Surrogate-model predictions

At the surrogate r2SCAN+rVV10 level, WC-type ZrTe (11-20) with a body-centered cubic K (100) overlayer shows a work of separation W<sub>sep</sub> of 0.61 J/m^2.